Estimated by a model fitted to DFT

| Compound | Space group | Case | Functional | Remark | Result |
|---|---|---|---|---|---|
| monoclinic HfO2 | P21/c | C on Hf's site next to F on O's site | estimated HSE | shallow levels aren't counted | transition level above valence band (-1/-3) 4.72 eV |
| 4H-silicon carbide | - | palladium at the silicon position adjacent to interstitial vanadium | estimated HSE | shallow levels aren't counted | transition level above valence band (+2/+1) 0.48 eV |
| α-Al2O3 | R-3c | Sc on Al's site next to interstitial O | ML-HSE | - | binding energy (positive if they attract) (Sc_Al(+1) + O_i(+1) → Sc_Al–O_i(+2)) 0.55 eV |